Compound & Symmetry & System & Functional & Result \\
\hline
CdBeSe$_{2}$ & Pna2$_{1}$ & - & ML-HSE06 & clamped-ion polarisability 13.1 Å³ per formula unit \\
LiTaB$_{3}$ & R$\bar{3}$m & - & ML-r2SCAN & lowest plasmon energy 19.8 eV \\
RhRuSi$_{3}$ & P2/m & - & ML-r2SCAN & interband ε$_{2}$ averaged over 800–2500 nm 12.2 \\
SrNiCr2O8 & R-3 & at 300 K & ML-r2SCAN+U & median mean free path of heat-carrying phonons 5.8 nm \\
Ti$_{9}$MnV$_{3}$S$_{7}$ & Pm & - & ML-r2SCAN & elastic constant C$_{66}$ 99.5 GPa \\
Hf3Ge7 & P-62m & - & ML-r2SCAN & transverse speed of sound 2.68 km s⁻¹ \\
MgTi$_{6}$GaMo$_{2}$W & C2/m & - & ML-r2SCAN & reflectance at the dip minimum 51.6 % \\
MgSc2Ti & P4/mmm & - & ML-r2SCAN & ρλ along the most favorable axis 25.6 ×10⁻¹⁶ Ω m² \\
Ca$_{2}$RhGa$_{2}$ & C2/m & - & ML-r2SCAN & reflectance at 650 nm 57.8 % \\
ordered SnSe$_{0.25}$S$_{0.75}$ & Pm & 300 K & ML-r2SCAN+rVV10 & median heat-carrier speed 1.54 km s⁻¹ \\
Sr$_{2}$PdZn$_{4}$Cu$_{3}$ & P$\bar{4}$m2 & - & ML-r2SCAN & interband ε$_{2}$ at 5 eV 3.69 \\
Mg8Co2Si3Pd3 & P-3 & - & ML-r2SCAN & Young's modulus of elasticity 124 GPa \\